A fitted model's guesses for materials that may not exist (not calculations).

[ML-r²SCAN] B4H4SO7 (space group P-1, #2): F_vib(100 K) = 165.5 meV/atom
[ML-r²SCAN] La4N2Se3 (space group C2/m, #12), calculated at 300 K: median group velocity of heat-carrying phonons = 1.96 km s⁻¹